Properties predicted by machine learning for materials that may not exist (not first-principles results).

[ML-DFT (r2SCAN)] Pt₃Zn contact to AlN(000-1): interfacial energy γ = 1.55 J/m²
[ML-DFT (r2SCAN)] CrPt₃ contact to Si(100), with Li segregated at the interface: interfacial energy γ = -1.40 J/m²
[ML-DFT (r2SCAN)] Zr₂Ag contact to InP(100): interfacial energy γ = -1.42 J/m²
[ML-DFT (r2SCAN)] TiRh₃ contact to Si(111): interfacial energy γ = -1.24 J/m²
[ML-DFT (r2SCAN)] VSi2 on ZnO(10-10): interfacial energy γ = 1.37 J/m²
[ML-DFT (r2SCAN)] Y contact to 6H-SiC(0001): interfacial energy γ = 0.65 J/m²
[ML-DFT (r2SCAN)] Pt₂Ge contact to InAlP₂(001): interfacial energy γ = 0.25 J/m²
[ML-DFT (r2SCAN)] ScAu contact to AlGaN₂(10-10): interfacial energy γ = -0.80 J/m²
[ML-DFT (r2SCAN)] OsO₂ contact to InP(100): interfacial energy γ = -1.60 J/m²
[ML-DFT (r2SCAN)] Ni₄B₃ contact to ZnO(0001): interfacial energy γ = 1.32 J/m²
[ML-DFT (r2SCAN)] HfB2 on ZnSe(110): interfacial energy γ = 1.35 J/m²
[ML-DFT (r2SCAN)] TiGe₂ contact to 4H-SiC(0001): interfacial energy γ = 1.65 J/m²
[ML-DFT (r2SCAN)] K contact to β-Ga₂O₃(010): interfacial energy γ = 0.17 J/m²
[ML-DFT (r2SCAN)] LaGa₂ contact to GaN(10-10): interfacial energy γ = 1.05 J/m²
[ML-DFT (r2SCAN)] CuAl contact to diamond(110): interfacial energy γ = 3.83 J/m²
[ML-DFT (r2SCAN)] Lu contact to ZnO(0001): interfacial energy γ = -7.10 J/m²
[ML-DFT (r2SCAN)] YSb contact to GaN(10-10): interfacial energy γ = 0.85 J/m²
[ML-DFT (r2SCAN)] Pd₂B contact to 6H-SiC(0001): interfacial energy γ = 1.31 J/m²
[ML-DFT (r2SCAN)] YIr₂ contact to ZnO(000-1): interfacial energy γ = -2.48 J/m²
[ML-DFT (r2SCAN)] LaCu₂ contact to Si(111): interfacial energy γ = -0.52 J/m²
[ML-DFT (r2SCAN)] Pt₃Pb contact to Si(100): interfacial energy γ = -2.21 J/m²
[ML-DFT (r2SCAN)] ScNiSi on Si(111): interfacial energy γ = 0.68 J/m²
[ML-DFT (r2SCAN)] Ti₂Pd contact to CdSe(000-1): interfacial energy γ = -0.21 J/m²
[ML-DFT (r2SCAN)] ZrMo2 on AlSb(001): interfacial energy γ = 0.49 J/m²
[ML-DFT (r2SCAN)] TiIr₃ contact to AlP(001): interfacial energy γ = 0.71 J/m²
[ML-DFT (r2SCAN)] TiRh3 on SiGe(001): interfacial energy γ = -0.61 J/m²
[ML-DFT (r2SCAN)] Ca₅Ge₃ contact to Cd₂SeTe(110): interfacial energy γ = -1.41 J/m²
[ML-DFT (r2SCAN)] Mg2Cu on GaAs(001): interfacial energy γ = 0.25 J/m²
[ML-DFT (r2SCAN)] ScNiGa₂ contact to AlGaN₂(0001): interfacial energy γ = 0.47 J/m²
[ML-DFT (r2SCAN)] Mo₃Si contact to AlN(0001): interfacial energy γ = 2.63 J/m²
[ML-DFT (r2SCAN)] PdZn contact to InGaAs₂(001): interfacial energy γ = 0.93 J/m²
[ML-DFT (r2SCAN)] YC2 on ZnTe(110): interfacial energy γ = -0.42 J/m²